Task: estimate the ML-r²SCAN with HSE06 band edges result for Al on Sn's site in Cu6SnWS8 (F-43m) (in the growth that favours it most) (remark: further charges may be stable).
Answer: formation energy with Fermi level in mid gap -0.2 eV

Q: What does an ML model of the study of a defect (r²SCAN, against HSE06's band edges, with one trapped carrier's self-interaction removed) give for the $\mathrm{Rb_{Sr}}$ defect in tetragonal Sr$_{2}$HfO$_{4}$ (P4$_{2}$/ncm, no. 138) (remark: further charges may be stable)?
A: The defect's formation energy in mid-gap, under the growth that favours it is -0.2 eV.

Q: What does ML-r²SCAN with HSE06 band edges give for the $\mathrm{N_{O}}$ defect in rhombohedral K$_{2}$ZrTe$_{3}$O$_{12}$ (R$\bar{3}$m, no. 166) (at the chemical potential limit most favorable to the defect) (remark: further charges may be stable)?
A: The formation energy with Fermi level in mid gap is 4.4 eV.

Task: estimate the ML model of the study of a defect (r²SCAN, against HSE06's band edges, with one trapped carrier's self-interaction removed) result for the $\mathrm{Os_{In}}$ defect in cubic ordered In$_{0.25}$Al$_{0.75}$P (P$\bar{4}$3m, no. 215) (remark: further charges may be stable).
Answer: defect's formation energy in mid-gap, under the growth that favours it 2.8 eV

Task: estimate the ML-r²SCAN with HSE06 band edges result for O on S's site in FeZr2S4 (Cm) (in the growth that favours it most) (remark: further charges may be stable).
Answer: formation energy with Fermi level in mid gap 0.9 eV

Task: estimate the ML-r²SCAN with HSE06 band edges result for the $\mathrm{Sn_{i}}$ defect in orthorhombic ordered Sn$_{0.25}$Si$_{0.75}$O$_{2}$ (Immm, no. 71) (at the chemical potential limit most favorable to the defect) (remark: further charges may be stable).
Answer: formation energy with Fermi level in mid gap 6.1 eV

Task: estimate the ML model of the study of a defect (r²SCAN, against HSE06's band edges) result for the $\mathrm{P_{S}}$ defect in tetragonal Cd$_{3}$BeS$_{4}$ (I$\bar{4}$2m, no. 121) (remark: further charges may be stable).
Answer: defect's formation energy in mid-gap, under the growth that favours it 1.2 eV

Q: What does ML-r²SCAN with HSE06 band edges give for the $\mathrm{Si_{Sb}}$ defect in half-Heusler TbPtSb (at the chemical potential limit most favorable to the defect) (remark: further charges may be stable)?
A: The formation energy with Fermi level in mid gap is 0.5 eV.